Estimates for ideal, clean interfaces

At the ML-r²SCAN+rVV10 level, the Hf5Si3 (10-10)/YPt2 (100) interface shows an interface separation energy of 3.6 J m-2.
At the ML-r²SCAN+rVV10 level, the Nb5Te4 (100)/PbSe (110) interface (remark: this method failed a lab check: work of separation) shows an interface separation energy of 0.3 J m-2.
According to ML-r²SCAN+rVV10, the hexagonal Co (10-10)/K2PtS2 (011) interface (remark: this method failed a lab check: work of separation) has an interface separation energy of 0.9 J m-2.
According to ML-r²SCAN+rVV10, the YbIn (110)/B13C2 (01-15) interface has an interface separation energy of 2.7 J m-2.